Te3Pd2Ga3 (P-62m, #189)
functional: ML-r2SCAN
L*: 74.8

Y15Mg5Zn10Sn3 (R3, #146)
functional: ML-r2SCAN
L*: 78.4

Sc6AsSe5 (C2/m, #12)
functional: ML-r2SCAN+rVV10
L*: 49.4

Ba4Mg36Pt7Rh (P4mm, #99)
functional: ML-r2SCAN
L*: 86.8